Estimated by a model fitted to DFT

Crystal  Symmetry  System  Theory  Result
wurtzite ZnO  P63mc, #186  iron atom occupying a zinc lattice site neighboring a magnesium atom occupying a zinc lattice site (FeZn–MgZn)  estimated HSE06  complex binding energy for Fe_Zn⁺² + Mg_Zn⁰ → (Fe_Zn-Mg_Zn)⁺² (isolated defects minus complex) 0 eV
m-ZrO2  -  germanium atom occupying a zirconium lattice site neighboring an iron interstitial (Ge_Zr–Fe_i)  ML-estimated HSE06  complex binding energy for Ge_Zr⁰ + Fe_i⁺¹ → (Ge_Zr-Fe_i)⁺¹ (isolated defects minus complex) 0.63 eV
sphalerite-type CdTe  -  bromine atom occupying a tellurium lattice site neighboring an oxygen interstitial (Br_Te–O_i)  ML-estimated HSE06  complex binding energy for EF at midgap (isolated defects minus complex) 0.3 eV
monoclinic HfO2  -  strontium atom occupying a hafnium lattice site neighboring a beryllium interstitial (Sr_Hf–Be_i)  surrogate HSE06  complex binding energy for Sr_Hf⁻² + Be_i⁰ → (Sr_Hf-Be_i)⁻² (isolated defects minus complex) 0.36 eV